| compound | space group | case | functional | remark | ionization potential [eV] |
|---|---|---|---|---|---|
| YKTe2 | P-421m | (001) surface, from the bulk band edges | ML-r²SCAN+rVV10 | - | 2.87 |
| Rb2AlH5 | Pnma, no. 62 | (001) surface plane, from the bulk band edges | ML-hybrid DFT (HSE06) | - | 4.32 |
| Ba2PtO3 | Imm2 | (010) surface, from the bulk band edges | ML-DFT (r2SCAN) | - | 2.39 |
| CsSr7Ca7YSi8 | Cc, no. 9 | (010) surface plane, from the bulk band edges | ML-hybrid DFT (HSE06) | - | 2.63 |
| HfRhBi | F-43m | (100) surface, from the bulk band edges | ML-hybrid DFT (HSE06) | - | 4.11 |
| RbBiGeS4 | P21/c, no. 14 | (001) surface plane, from the bulk band edges | ML-hybrid DFT (HSE06) | - | 4.60 |
| BaAg2SiTeS3 | Cm | (001) surface, from the bulk band edges | ML-r²SCAN+rVV10 | - | 4.18 |
| Y3NbO7 | C2221, no. 20 | (011) surface plane, from the bulk band edges | ML-DFT (r2SCAN) | - | 6.46 |
| La2Mg2Te5 | Pnma, no. 62 | (201) surface plane, from the bulk band edges | ML-r²SCAN+rVV10 | - | 4.87 |
| InGeTaO6 | P312, no. 149 | (0001) surface plane, from the bulk band edges | ML-hybrid DFT (HSE06) | - | 8.01 |
| SrEr2O4 | Pnma | (110) surface, from the bulk band edges | ML-hybrid DFT (HSE06) | 4f levels left out | 5.96 |
| K3InV2O8 | P-3m1, no. 164 | (0001) surface plane, from the bulk band edges | ML-DFT (r2SCAN) | - | 6.31 |
| Sc4C3 | I-43d, no. 220 | (100) surface plane, from the bulk band edges | ML-DFT (r2SCAN) | - | 2.82 |
| Si5As4 | Pnma, no. 62 | (201) surface plane, from the bulk band edges | ML-hybrid DFT (HSE06) | - | 5.36 |
| Y2GeO5 | P21/c, no. 14 | (100) surface plane, from the bulk band edges | ML-hybrid DFT (HSE06) | - | 7.00 |
| Sr2ZnMoO6 | P4/nnc, no. 126 | (100) surface plane, from the bulk band edges | ML-hybrid DFT (HSE06) | - | 6.93 |